# Neural-network predictions for real and hypothetical materials (not calculations)

At the ML-r2SCAN+rVV10 level, cubic NiMnSb(100) deposited on α-W(100) (remark: this method failed a lab check) shows a work of separation of 4.91 J m⁻².
At the ML-r2SCAN+rVV10 level, cubic GaSb(110) deposited on hexagonal ZrB2(10-11) (remark: this method failed a lab check) shows a work of separation of 1.66 J m⁻².
According to ML-r2SCAN+rVV10, rhombohedral PrAlO3(11-20) deposited on cubic ScPdSb(110), lattice match 2 (remark: this method failed a lab check) has a work of separation of 1.44 J m⁻².
At the ML-r2SCAN+rVV10 level, tetragonal Ba2PbO4(110) deposited on orthorhombic SnS(100) (remark: this method failed a lab check) shows a work of separation of 0.71 J m⁻².
At the ML-r2SCAN+rVV10 level, chalcopyrite CuBS2(101) deposited on hexagonal Si3N4(11-20) (remark: this method failed a lab check) shows a work of separation of 1.75 J m⁻².
At the ML-r2SCAN+rVV10 level, cubic LiI(100) deposited on trigonal SrMg2As2(10-11) (remark: this method failed a lab check) shows a work of separation of 0.45 J m⁻².
According to ML-r2SCAN+rVV10, tetragonal CuInS2(101) deposited on α-BiNbO4(010) (remark: this method failed a lab check) has a work of separation of 0.56 J m⁻².
According to ML-r2SCAN+rVV10, perovskite YScO3(100) deposited on orthorhombic BaB2Se6(001) (remark: this method failed a lab check) has a work of separation of 0.56 J m⁻².